Machine-learning estimates, not calculations

We ran ML-estimated HSE06 on the Co_C-P_C complex in 4H-SiC and found that its pair binding energy at total charge +2 is -0.25 eV.
We ran ML-predicted HSE06 on Ge on the O site paired with a Sr atom occupying a Ge site in α-quartz GeO2 and found that its energy released by the reaction Ge_O(0) + Sr_Ge(-1) → Ge_O–Sr_Ge(-1) is 3.42 eV.
When a single Ni interstitial and the S-on-Si substitution side by side in diamond cubic Si (space group Fd-3m) is calculated with ML-HSE06, the binding energy (positive if they attract) (between neutral defects) is 0.43 eV.
We ran surrogate r2SCAN on Zr interstitial in the +2 charge state in ZnTe (space group F-43m) (zinc-blende) and found that its migration barrier is 1.45 eV.